Estimated by a model fitted to DFT

With ML-estimated r2SCAN+rVV10, we obtain for Sc<sub>2</sub>O<sub>2</sub>S(0001)/SrZn<sub>2</sub>P<sub>2</sub>(0001) an ideal work of separation (W<sub>sep</sub>) of 0.46 J/m².